ML estimates (not calculations).

When HfRe on amorphous Al2O3 is calculated with ML-r²SCAN (remark: a learned potential made the glass), the unrelaxed work of separation is 3.55 J/m². We ran ML-r²SCAN on Co3Ag on amorphous ZrO2 (remark: a learned potential made the glass) and found that its unrelaxed work of separation is 0.81 J/m². We ran ML-r²SCAN on crystalline Ir₃Ru on a-HfO₂ (remark: a learned potential made the glass) and found that its unrelaxed work of separation is 1.47 J/m². We ran ML-r²SCAN on crystalline W₃Cr on a-HfO₂, with 4.5 O/nm² at the interface (remark: a learned potential made the glass) and found that its unrelaxed work of separation is 3.01 J/m². We ran ML-r²SCAN on Ir₃Bi on a-HfSiO₄ (remark: a learned potential made the glass) and found that its unrelaxed work of separation is 0.23 J/m². We ran ML-r²SCAN on crystalline Hf₃WC₄ on a-ZrO₂, with 7 O/nm² at the interface (remark: a learned potential made the glass) and found that its unrelaxed work of separation is 3.24 J/m². We ran ML-r²SCAN on TlSi on a-ZrO₂ (remark: a learned potential made the glass) and found that its unrelaxed work of separation is 0.68 J/m². We ran ML-r²SCAN on Tl3Zr on amorphous ZrO2 (remark: a learned potential made the glass) and found that its unrelaxed work of separation is 1.20 J/m². We ran ML-r²SCAN on CrY on a-ZrO₂, with 7 O/nm² at the interface (remark: a learned potential made the glass) and found that its unrelaxed work of separation is 3.78 J/m². When largely disordered Tl₃Rh on a-ZrO₂ is calculated with ML-r²SCAN (remark: a learned potential made the glass), the unrelaxed work of separation is 0.42 J/m². We ran ML-r²SCAN on AlZr on a-SiO₂ (remark: a learned potential made the glass) and found that its unrelaxed work of separation is 1.51 J/m². When largely disordered NbTl on a-Al₂O₃ is calculated with ML-r²SCAN (remark: a learned potential made the glass), the unrelaxed work of separation is 0.76 J/m². We ran ML-r²SCAN on largely disordered NbPt on a-HfO₂ (remark: a learned potential made the glass) and found that its unrelaxed work of separation is 3.53 J/m². We ran ML-r²SCAN on PdMg on amorphous Al2O3 (remark: a learned potential made the glass) and found that its unrelaxed work of separation is 1.67 J/m². When largely disordered MgV on a-HfSiO₄ is calculated with ML-r²SCAN (remark: a learned potential made the glass), the unrelaxed work of separation is 2.00 J/m². We ran ML-r²SCAN on Tc₃Pt on a-SiO₂ (remark: a learned potential made the glass) and found that its unrelaxed work of separation is 1.00 J/m².